Within ML-r2SCAN meta-GGA, an AgCd electrode on a-SiO2 (remark: a learned potential made the glass; this method failed a lab check) is found to have a WF_eff of 3.88 eV.
largely disordered PbPd on amorphous SiO2 was studied in ML-r2SCAN meta-GGA (remark: a learned potential made the glass; this method failed a lab check), where its WF_eff equals 3.92 eV.
Within ML-r2SCAN meta-GGA, a Sb3Mo electrode on a-HfO2 (remark: a learned potential made the glass; this method failed a lab check) is found to have a WF_eff of 4.63 eV.
Within ML-r2SCAN meta-GGA, an AgMo electrode on a-HfO2 (remark: a learned potential made the glass; this method failed a lab check) is found to have a WF_eff of 3.86 eV.